{"compound": "GeSb2Pd8Pt9Rh15", "space_group": "C2/m", "method": "ML-r²SCAN", "D(EF) [per eV per atom]": 1.3}
{"compound": "SnAs2Po4", "space_group": "R-3m", "method": "ML-r2SCAN+rVV10", "D(EF) [per eV per atom]": 0.059}
{"compound": "Nb5Si2As", "space_group": "I4/mcm", "method": "ML-r2SCAN+rVV10", "D(EF) [per eV per atom]": 0.49}
{"compound": "Nb2MoTcB6", "space_group": "P-4m2", "method": "ML-r²SCAN", "D(EF) [per eV per atom]": 0.34}
{"compound": "CsBi2Nb3Ru8Sn5", "space_group": "P-3m1", "method": "ML-r²SCAN", "D(EF) [per eV per atom]": 0.41}
{"compound": "Sr2Rh2As", "space_group": "C2/c", "method": "ML-r²SCAN", "D(EF) [per eV per atom]": 0.19}
{"compound": "Sr6RuRh", "space_group": "C2/m", "method": "ML-r2SCAN+rVV10", "D(EF) [per eV per atom]": 0.6}
{"compound": "TiNb2C2", "space_group": "R-3m", "method": "ML-r2SCAN+rVV10", "D(EF) [per eV per atom]": 0.25}